| compound | space group | system | method | remark | donor level (0/+) above E_v [eV] |
|---|---|---|---|---|---|
| BaF₂ | Fm-3m, No. 225 | S_F defect | ML-r²SCAN with HSE06 band edges | further charges may be stable | 3.6 |
| Zr3Sn2Se8 | C2/m | F on Se's site | ML-r²SCAN+rVV10 with HSE06 band edges | further charges may be stable | 0.9 |
| InGaN2 | Pmc21 | Pr on Ga's site | ML-r²SCAN with HSE06 band edges | further charges may be stable; 4f levels left out | 0.0 |
| cubic CsK₂Sb | - | Te_Sb defect | ML-HSE | further charges may be stable | 1.8 |
| β-Li₃BN₂ | - | S_N defect | ML-HSE | further charges may be stable | 3.2 |
| BaCaCdP₂ | Cmc2₁, No. 36 | Caᵢ defect | ML-r²SCAN+rVV10 with HSE06 band edges | further charges may be stable | 1.3 |
| BaTiO3 | C2221 | Sn on Ti's site | ML-r²SCAN with HSE06 band edges | further charges may be stable | 0.4 |
| ScWN₃ | P2₁/m, No. 11 | Nᵢ defect | ML-HSE | further charges may be stable | 1.5 |
| P | P-1, No. 2 | Ge_P defect | ML-DD-RSH-CAM | further charges may be stable | 0.6 |
| Li₂HgSnTe₂Se₂ | C2, No. 5 | Tm_Hg defect | ML-HSE | further charges may be stable; 4f levels left out | 1.5 |
| Lu6WO12 | R-3 | Cl on O's site | ML-r²SCAN with HSE06 band edges | further charges may be stable | 3.4 |
| Pb(OH)Cl | C2/m | C on O's site | ML-r²SCAN+rVV10 with HSE06 band edges | further charges may be stable | 2.1 |
| Pb₂Ti₃O₈ | C2/m, No. 12 | Mn_Ti defect | ML-r²SCAN+rVV10 with HSE06 band edges | further charges may be stable | 0.2 |
| NdVO4 | I41/amd | F on O's site | ML-r²SCAN with HSE06 band edges | further charges may be stable; 4f levels left out | 3.3 |
| MgO | P-6m2, No. 187 | Mgᵢ defect | ML-r²SCAN with HSE06 band edges | further charges may be stable | 5.8 |
| Mg₂BrCl₃ | R-3m, No. 166 | Cr_Mg defect | ML-HSE | further charges may be stable | 1.8 |